Estimated by a model fitted to DFT

compound  theory  remark  work of separation [J/m²]
C15 LuIr2(100)/marcasite-type CuSe2(010)  surrogate r2SCAN+rVV10  -  3.12
monoclinic Pd7Se2(10-1)/cubic TmMg(100)  surrogate r2SCAN+rVV10  -  4.23
hexagonal LaCu2(10-11)/cubic AlP(100)  surrogate r2SCAN+rVV10  this method failed a lab check: work of separation  2.06
Pm-3m VIr3(110) on Pm-3n V3Si(110)  surrogate r2SCAN+rVV10  -  7.01
P-4m2 AlGaAs2(100) [zincblende (110)] on Cmcm BaCu4S3(011)  surrogate r2SCAN+rVV10  -  1.11
tetragonal TiGa3(001)/trigonal Er2O2Se(01-11)  surrogate r2SCAN+rVV10  this method failed a lab check: work of separation  1.33
orthorhombic BaPd(010)/orthorhombic BaGeO3(001)  surrogate r2SCAN+rVV10  this method failed a lab check: work of separation  0.78
hexagonal Be(0001)/TiSi2(010) [Cmcm]  surrogate r2SCAN+rVV10  -  3.16
I41/amd MoB(001) on F-43m CuBr(110)  surrogate r2SCAN+rVV10  this method failed a lab check: work of separation  1.44
Pm-3m ScAl3(100) on Pa-3 PdAs2(100)  surrogate r2SCAN+rVV10  -  2.39
P63/mmc CuS(0001) on Fm-3m CdF2(111)  surrogate r2SCAN+rVV10  this method failed a lab check: work of separation  0.78
hexagonal PtSn(10-10)/hexagonal ZnO(11-20)  surrogate r2SCAN+rVV10  this method failed a lab check: work of separation  0.96
cubic Ta3Al2C(110)/cubic Na2Se(110)  surrogate r2SCAN+rVV10  this method failed a lab check: work of separation  1.14
Ir(001) on Mg-ended KMgF3(001) (cubic perovskite structure)  surrogate r2SCAN+rVV10  this method failed a lab check: a work of adhesion's change between two substrates  0.62
tetragonal NbAs(001)/AuCu3-type TmIn3(100)  surrogate r2SCAN+rVV10  -  3.18
cubic Ba3SnO(110)/cubic SiGe(110)  surrogate r2SCAN+rVV10  this method failed a lab check: work of separation  1.49
Pbcn Mo2C(010) on P-3m1 Ta2C(0001)  surrogate r2SCAN+rVV10  -  5.33
cubic HoTl(111)/hexagonal HfB2(0001)  surrogate r2SCAN+rVV10  -  3.75
tetragonal TiAl3(001)/hexagonal LaCu2(10-11)  surrogate r2SCAN+rVV10  -  2.73
CoAl(110) on GeO2(110) (rutile structure)  surrogate r2SCAN+rVV10  this method failed a lab check: a work of adhesion's change between two substrates  1.75
antifluorite Na2O(110)/tetragonal Cu2HgGeS4(110)  surrogate r2SCAN+rVV10  -  1.12
tetragonal TaO2(100)/orthorhombic NbB(111)  surrogate r2SCAN+rVV10  -  2.59
Ce(111)/quartz-type GeO2(0001) interface  surrogate r2SCAN+rVV10  this method failed a lab check: a work of adhesion's change between two substrates  0.82
orthorhombic Pt2Ge3(100)/α-Ta(100)  surrogate r2SCAN+rVV10  -  4.42